Within ML-r2SCAN+D3, a-Sb12Se41Si47 (remark: a learned potential made the glass) is found to have a formation energy of -0.19 eV/atom.
a film of La(001) on Nb2O5(111) was studied in ML-r2SCAN+rVV10 with HSE06 band edges, where its electron barrier equals 0.27 eV.
The (103) surface of LaIr2Si2 in I4/mmm was studied in ML-r2SCAN meta-GGA, where its work function equals 3.85 eV.
a ScTc/Al2O3 gate stack, with 7 interfacial O atoms per nm² was studied in ML-r2SCAN meta-GGA (remark: a learned potential made the glass), where its unrelaxed work of separation equals 3.08 J/m².